Estimated by a model fitted to DFT

compound & functional & remark & result \\
\hline
orthorhombic distrontium silicide (001)/tetragonal platinum(II) sulfide (112) stack & ML-predicted r2SCAN+rVV10 & - & work of separation (WoS) 2.34 J m⁻² \\
cubic HoTl(111)/rhombohedral PdCoO$_{2}$(0001) stack & ML-predicted r2SCAN+rVV10 & - & work of separation (WoS) 4.63 J m⁻² \\
anti-ThCr2Si2-type La$_{2}$BiO$_{2}$(101)/cubic iridium(100) stack & ML-predicted r2SCAN+rVV10 & - & work of separation (WoS) 2.72 J m⁻² \\
hexagonal niobium nitride (10-11)/orthorhombic calcium zirconate (001) stack & ML-predicted r2SCAN+rVV10 & this method failed a lab check: work of separation & work of separation (WoS) 2.23 J m⁻² \\
β-MoTe$_{2}$(001)/cubic ScPtSb(110) stack & ML-predicted r2SCAN+rVV10 & this method failed a lab check: work of separation & work of separation (WoS) 0.77 J m⁻² \\
tetragonal zirconium monosulfide (001)/cubic scandium monosulfide (100) stack & ML-predicted r2SCAN+rVV10 & - & work of separation (WoS) 1.2 J m⁻² \\
cubic zinc diselenide (110)/cubic MgSe$_{2}$(110) stack & ML-predicted r2SCAN+rVV10 & - & work of separation (WoS) 1.44 J m⁻² \\
Fd-3m YRh2(110) on Fm-3m Rb2PbCl6(110) & ML-predicted r2SCAN+rVV10 & this method failed a lab check: work of separation & work of separation (WoS) 2.5 J m⁻² \\
R-3m TlBiS2(0001) on P-421m AgYTe2(101) & ML-predicted r2SCAN+rVV10 & - & work of separation (WoS) 0.45 J m⁻² \\
film of yttrium(0001) on ceria(110) & ML-predicted r2SCAN+rVV10 & this method failed a lab check: a work of adhesion's change between two substrates & interfacial cleavage energy 3.43 J m⁻² \\
Pnma Ni2Ge(100) on Pnma MoO3(100) & ML-predicted r2SCAN+rVV10 & this method failed a lab check: work of separation & work of separation (WoS) 1.22 J m⁻² \\
cubic LaNi$_{2}$(100)/monoclinic hafnium triselenide (001) stack & ML-predicted r2SCAN+rVV10 & this method failed a lab check: work of separation & work of separation (WoS) 1.71 J m⁻² \\
CuAu(101) on Re-ended ReB2(0001) (rhenium diboride structure) & ML-predicted r2SCAN+rVV10 & this method has passed no lab check, and failed one on pairs that react & interfacial cleavage energy 3.74 J m⁻² \\
film of lanthanum(001) on C54-type titanium disilicide (001) & ML-predicted r2SCAN+rVV10 & this method has passed no lab check, and failed one on pairs that react & interfacial cleavage energy 2.33 J m⁻² \\
cubic MgPd(100)/cubic cobalt disilicide (110) stack & ML-predicted r2SCAN+rVV10 & - & work of separation (WoS) 3.34 J m⁻² \\
cubic Mo$_{3}$Ga(100)/tetragonal gold(I) iodide (001) stack & ML-predicted r2SCAN+rVV10 & this method failed a lab check: work of separation & work of separation (WoS) 1.72 J m⁻² \\